Neural-network predictions for real and hypothetical materials (not calculations).

With ML-r2SCAN+rVV10 with HSE06 band edges, we obtain for cubic ScAl$_3$(100)/zircon-type HfSiO$_4$(110) (remark: this method failed a lab check) an E$_c$ − E$_F$ at the interface of 1.90 eV.

Calculations on tetragonal TiAl$_3$(001)/tetragonal NiF$_2$(110) with ML-r2SCAN+rVV10 with HSE06 band edges (remark: this method failed a lab check) yield an E$_c$ − E$_F$ at the interface of 2.46 eV.

With ML-r2SCAN+rVV10 with HSE06 band edges, we obtain for cubic TaN(100)/cubic HfPdSn(110) (remark: this method failed a lab check) an E$_c$ − E$_F$ at the interface of 0.36 eV.

With ML-r2SCAN+rVV10 with HSE06 band edges, we obtain for orthorhombic PtSi(011)/kesterite Cu$_2$ZnSnS$_4$(001) (remark: this method failed a lab check) an E$_c$ − E$_F$ at the interface of 0.38 eV.

Calculations on Pnma Co2Si(001) on Pbcn BiVO4(001) with ML-r2SCAN+rVV10 with HSE06 band edges (remark: this method failed a lab check) yield an E$_c$ − E$_F$ at the interface of 0.56 eV.

Calculations on fcc Ag(111)/cubic GaSb(110) with ML-r2SCAN+rVV10 with HSE06 band edges (remark: this method failed a lab check) yield an E$_c$ − E$_F$ at the interface of 0.51 eV.

Calculations on TiSi$_2$(001) [Fddd]/tetragonal AgGaSe$_2$(101) with ML-r2SCAN+rVV10 with HSE06 band edges (remark: this method failed a lab check) yield an E$_c$ − E$_F$ at the interface of 0.31 eV.

With ML-r2SCAN+rVV10 with HSE06 band edges, we obtain for TiSi$_2$(010) [Cmcm]/orthorhombic AlInN$_2$(100) [wurtzite (11-20)] (remark: this method failed a lab check) an E$_c$ − E$_F$ at the interface of 0.25 eV.

With ML-r2SCAN+rVV10 with HSE06 band edges, we obtain for orthorhombic TiSi(110)/cubic LaAlO$_3$(110) (remark: this method failed a lab check) an E$_c$ − E$_F$ at the interface of 0.87 eV.

Calculations on I41/amd YSi2(001) on Pnma Sb2Se3(100) with ML-r2SCAN+rVV10 with HSE06 band edges (remark: this method failed a lab check) yield an E$_c$ − E$_F$ at the interface of 0.36 eV.

Calculations on P4/mbm YB4(001) on P-3m1 PtS2(0001) with ML-r2SCAN+rVV10 with HSE06 band edges (remark: this method failed a lab check) yield an E$_c$ − E$_F$ at the interface of 0.73 eV.

With ML-r2SCAN+rVV10 with HSE06 band edges, we obtain for fcc Pt(111)/cubic BaZrO$_3$(110), fit 2 (remark: this method failed a lab check) an E$_c$ − E$_F$ at the interface of 1.85 eV.

With ML-r2SCAN+rVV10 with HSE06 band edges, we obtain for bcc Cr(100)/cubic KZnF$_3$(100) (remark: this method failed a lab check) an E$_c$ − E$_F$ at the interface of 1.51 eV.

Calculations on bcc Nb(110)/tetragonal Sr$_3$SiO$_5$(100) with ML-r2SCAN+rVV10 with HSE06 band edges (remark: this method failed a lab check) yield an E$_c$ − E$_F$ at the interface of 2.23 eV.

Calculations on Cmcm NbB(001) on I4/mmm BaO2(001) with ML-r2SCAN+rVV10 with HSE06 band edges (remark: this method failed a lab check) yield an E$_c$ − E$_F$ at the interface of 2.32 eV.

With ML-r2SCAN+rVV10 with HSE06 band edges, we obtain for cubic TiN(100)/hexagonal BaAgSb(0001) (remark: this method failed a lab check) an E$_c$ − E$_F$ at the interface of 0.81 eV.

Calculations on monoclinic Ta$_2$Se$_3$(10$\bar{1}$)/cubic GeTe(100) with ML-r2SCAN+rVV10 with HSE06 band edges (remark: this method failed a lab check) yield an E$_c$ − E$_F$ at the interface of 0.46 eV.

Calculations on P42/mnm IrO2(110) on I4/mmm PbF4(001) with ML-r2SCAN+rVV10 with HSE06 band edges (remark: this method failed a lab check) yield an E$_c$ − E$_F$ at the interface of 0.15 eV.

With ML-r2SCAN+rVV10 with HSE06 band edges, we obtain for orthorhombic HfSi(210)/SiO$_2$(101) [I$\bar{4}$2d] (remark: this method failed a lab check) an E$_c$ − E$_F$ at the interface of 3.02 eV.

With ML-r2SCAN+rVV10 with HSE06 band edges, we obtain for Fm-3m Ac(100) on R3c Ag3AsS3(11-20) (remark: this method failed a lab check) an E$_c$ − E$_F$ at the interface of 0.82 eV.

With ML-r2SCAN+rVV10 with HSE06 band edges, we obtain for trigonal SiTe$_2$(01$\bar{1}$1)/SiO$_2$(100) [I$\bar{4}$2d] (remark: this method failed a lab check) an E$_c$ − E$_F$ at the interface of 3.06 eV.

With ML-r2SCAN+rVV10 with HSE06 band edges, we obtain for cubic BaNbO$_3$(100)/monoclinic Ba$_3$As$_{14}$(010) (remark: this method failed a lab check) an E$_c$ − E$_F$ at the interface of 0.65 eV.

Calculations on hexagonal Hf(0001)/SiO$_2$(110) [I$\bar{4}$2d] with ML-r2SCAN+rVV10 with HSE06 band edges (remark: this method failed a lab check) yield an E$_c$ − E$_F$ at the interface of 2.57 eV.

Calculations on cubic CoSi$_2$(111)/cubic CaSe(100), fit 2 with ML-r2SCAN+rVV10 with HSE06 band edges (remark: this method failed a lab check) yield an E$_c$ − E$_F$ at the interface of 1.38 eV.